A fitted model's guesses for real and hypothetical materials (not simulated directly):

compound	method	remark	gravimetric density [g/cm³]
amorphous HfO2–Ga2O3–In2O3 (63 mol% HfO2, 27.4 mol% Ga2O3, 9.6 mol% In2O3)	ML-r²SCAN+rVV10	a learned potential made the glass	7.54